La–Ta–O glass (17.4 at.% La, 16.1 at.% Ta and 66.4 at.% O) by ML-r2SCAN with HSE06's shift (remark: a learned potential made the glass; this method failed a lab check) -> estimated Tauc gap 5.10 eV
GeSbPTe glass (atomic ratio Ge:Sb:P:Te = 8:28:19:45) by ML-r2SCAN with HSE06's shift (remark: a learned potential made the glass; this method failed a lab check) -> estimated Tauc gap 0.54 eV